# Approximate values from a learned model for possibly hypothetical materials (not calculations)

crystal	method	remark	result
F-43m ZnS(110) on I4/mcm SrS2(100)	ML-r2SCAN+rVV10 with HSE06 band edges	-	VBO (ZnS relative to SrS₂) -1.2 eV
TbNiSb (100)/Y₃Al₅O₁₂ (110) heterojunction	ML-r2SCAN+rVV10 with HSE06 band edges	4f levels left out	VBO (TbNiSb relative to Y₃Al₅O₁₂) 4.4 eV
Fm-3m CaO(100) on Fm-3m LaP(100)	ML-r2SCAN+rVV10 with HSE06 band edges	-	VBO (CaO relative to LaP) -2.6 eV
WSe₂ (0001)/BiO₂ (001) heterojunction	ML-r2SCAN+rVV10 with HSE06 band edges	-	VBO (WSe₂ relative to BiO₂) 2.0 eV
tetragonal BaTiO₃ (110)/ZrS₃ (001) heterojunction	ML-r2SCAN+rVV10 with HSE06 band edges	-	VBO (BaTiO₃ relative to ZrS₃) -0.1 eV
TiS₃ (001)/InGaSb₂ (100) [zincblende (110)] heterojunction	ML-r2SCAN+rVV10 with HSE06 band edges	-	VBO (TiS₃ relative to InGaSb₂) -0.9 eV
cubic HfO₂ (111)/Te (101̄0) heterojunction	ML-r2SCAN+rVV10 with HSE06 band edges	-	VBO (HfO₂ relative to Te) -2.9 eV
Bi₂Se₃O₁₀ (111̄)/Sc₂O₃ (100) heterojunction	ML-r2SCAN+rVV10 with HSE06 band edges	-	VBO (Bi₂Se₃O₁₀ relative to Sc₂O₃) -0.2 eV
CaZn₂As₂ (101̄1)/K₃P (0001) heterojunction	ML-r2SCAN+rVV10 with HSE06 band edges	-	VBO (CaZn₂As₂ relative to K₃P) 0.4 eV
CuGaTe₂ (110)/CuBS₂ (110) heterojunction	ML-r2SCAN+rVV10 with HSE06 band edges	-	VBO (CuGaTe₂ relative to CuBS₂) 1.1 eV
KF (100)/CdF₂ (110) heterojunction	ML-r2SCAN+rVV10 with HSE06 band edges	-	VBO (KF relative to CdF₂) -0.4 eV
MgSe (100)/TlInSe₂ (211) heterojunction	ML-r2SCAN+rVV10 with HSE06 band edges	-	VBO (MgSe relative to TlInSe₂) -0.6 eV